Estimated by a model fitted to DFT

## Nb₃Sn (100) (Pm-3n)/MoP (10-10) (P-6m2) stack
ML-r2SCAN+rVV10 results
work of separation per unit area: 3.44 J m⁻²

## YPt₃ (111) (Pm-3m)/Cu (100) (Fm-3m) stack
ML-r2SCAN+rVV10 results
work of separation per unit area: 3.45 J m⁻²

## YIr₂ (100) (Fd-3m)/Li₃As (0001) (P6₃/mmc) stack
ML-r2SCAN+rVV10 results
remark: this method failed a lab check: work of separation
work of separation per unit area: 1.78 J m⁻²

## NaLuS₂ (0001) (R-3m)/Rb₂S₅ (001) (P2₁2₁2₁) stack
ML-r2SCAN+rVV10 results
work of separation per unit area: 0.49 J m⁻²

## P42/mnm RuO2(110) on Pnnm CaCl2(100)
ML-r2SCAN+rVV10 results
remark: this method failed a lab check: work of separation
work of separation per unit area: 1.11 J m⁻²

## Fd-3m Pd13Te3(100) on Fm-3m Cu(100)
ML-r2SCAN+rVV10 results
work of separation per unit area: 3.03 J m⁻²

## ZrS₃ (001) (P2₁/m)/HfO₂ (001) (P4₂/nmc) stack
ML-r2SCAN+rVV10 results
work of separation per unit area: 0.33 J m⁻²

## I4/mmm SrO2(001) on R-3m Bi2Se3(0001)
ML-r2SCAN+rVV10 results
work of separation per unit area: 0.31 J m⁻²

## BaAgSb (10-10) (P6₃/mmc)/Sb₂Se₃ (100) (Pnma) stack
ML-r2SCAN+rVV10 results
work of separation per unit area: 0.69 J m⁻²

## P63/mmc Tm(0001) on P4/mmm FePt(100)
ML-r2SCAN+rVV10 results
work of separation per unit area: 4.42 J m⁻²

## Bi₄Se₃ (0001) (R-3m)/Zr₅Te₄ (100) (I4/m) stack
ML-r2SCAN+rVV10 results
work of separation per unit area: 0.49 J m⁻²

## Mo₃B₂ (100) (P4/mbm)/YSi₂ (001) (I4₁/amd) stack
ML-r2SCAN+rVV10 results
work of separation per unit area: 3.92 J m⁻²